## C6H18Cl4PdB2 (space group P2_1/c)
ML-r2SCAN+rVV10 results
hole mass: 11.8 m_e

## C2H12BI3N2 (space group P2_1/m)
ML-r2SCAN+rVV10 results
hole mass: 1.42 m_e

## Ba4NiRe2O12 (space group Cmc21)
ML-r2SCAN results
hole mass: 8.3 m_e

## NaSc(SeO3)2 (space group P2_1/m)
ML-r2SCAN+rVV10 results
hole mass: 2.88 m_e

## Ag2CrGaS4 (silver chromium gallium sulfide) (space group I-4)
ML-r2SCAN results
hole mass: 1.80 m_e

## KNaThCl6 (potassium sodium thorium chloride) (space group P-31c)
ML-r2SCAN+rVV10 results
hole mass: 15.1 m_e

## Ta2V4O9 (tantalum vanadium oxide) (space group P3c1)
ML-r2SCAN results
hole mass: 12.0 m_e

## AlSnVO6 (aluminum tin vanadium oxide) (space group P-31c)
ML-r2SCAN+rVV10, averaged at 300 K results
mean hole mass: 2.30 mₑ

## SrZn2Ti2O7 (strontium zinc titanium oxide) (space group Imm2)
ML-r2SCAN results
hole mass: 2.12 m_e

## Ba9Ca17VO27 (barium calcium vanadium oxide) (space group P3m1)
ML-r2SCAN results
hole mass: 35 m_e

## Rb3ScTl6SF22 (space group R-3)
ML-r2SCAN results
hole mass: 12.2 m_e

## CaGe3O7 (space group Pnma)
ML-r2SCAN results
hole mass: 5.6 m_e

## Ca4Hg3PbSe8 (calcium mercury lead selenide) (space group I4/m)
ML-HSE06 with spin-orbit coupling where it matters, averaged at 300 K, over all directions results
mean hole mass in HSE06: 0.53 mₑ

## FrB3O3F2(OH)2 (space group P2_1/c)
ML-r2SCAN results
hole mass: 14.0 m_e

## Cs3Pa3Hg2As10 (space group R-3m)
ML-r2SCAN+rVV10 results
hole mass: 1.01 m_e

## InGaSeS (space group P-3m1)
ML-r2SCAN+rVV10 results
hole mass: 0.41 m_e

## C12H9ClN2O2S (space group P-1)
ML-r2SCAN+rVV10 results
hole mass: 8.5 m_e

## dibismuth tetroxide (BiO2) (space group P2_1/c)
ML-r2SCAN+rVV10 results
hole mass: 2.79 m_e

## Rb2Mg3O4 (rubidium magnesium oxide) (space group C2/c)
ML-r2SCAN results
hole mass: 4.3 m_e

## Ga2CS (space group I-42d)
ML-r2SCAN results
hole mass: 0.72 m_e

## Sr3LiAcTe5 (strontium lithium actinium telluride) (space group R-3m)
ML-r2SCAN+rVV10 results
hole mass: 0.91 m_e

## Rb8Hf3TeCl24 (space group Pbam)
ML-r2SCAN+rVV10 results
hole mass: 6.2 m_e

## NdZnAlTe3 (neodymium zinc aluminum telluride) (space group P2_1/m)
ML-r2SCAN+rVV10 results
hole mass: 0.46 m_e

## AlB2CF5 (space group R-3)
ML-r2SCAN results
hole mass: 6.1 m_e